Estimates from a network trained on simulations for real and hypothetical materials (not first-principles results):

Ir with Sr in solid solution (550 K) by ML-r2SCAN => grain boundary segregation free energy -2.29 eV
Pt with Nb in solid solution (700 K) by ML-r2SCAN => grain boundary segregation free energy -0.06 eV
B in W at 500 K by ML-r2SCAN => grain boundary segregation free energy -3.41 eV
Pd with Ru in solid solution (750 K) by ML-r2SCAN => grain boundary segregation free energy -0.16 eV
Ni with Tc in solid solution (550 K) by ML-r2SCAN => grain boundary segregation free energy -0.22 eV
Be impurity in HCP Co at T = 600 K by ML-r2SCAN => grain boundary segregation free energy -0.28 eV
Mg in Ru at 450 K by ML-r2SCAN => grain boundary segregation free energy -0.60 eV
Al with S in solid solution (450 K) by ML-r2SCAN => grain boundary segregation free energy -1.09 eV
Ag with Zr in solid solution (850 K) by ML-r2SCAN => grain boundary segregation free energy -0.13 eV
Pd with O in solid solution (400 K) by ML-r2SCAN => grain boundary segregation free energy -0.62 eV
Pt with Tl in solid solution (800 K) by ML-r2SCAN => grain boundary segregation free energy -0.42 eV
Al with Pd in solid solution (550 K) by ML-r2SCAN => grain boundary segregation free energy -0.38 eV
Cu with Rh in solid solution (550 K) by ML-r2SCAN => grain boundary segregation free energy -0.13 eV
Ag with Hf in solid solution (500 K) by ML-r2SCAN => grain boundary segregation free energy -0.10 eV
Ir with Sc in solid solution (750 K) by ML-r2SCAN => grain boundary segregation free energy -0.58 eV
Ta with Rh in solid solution (500 K) by ML-r2SCAN => grain boundary segregation free energy -0.61 eV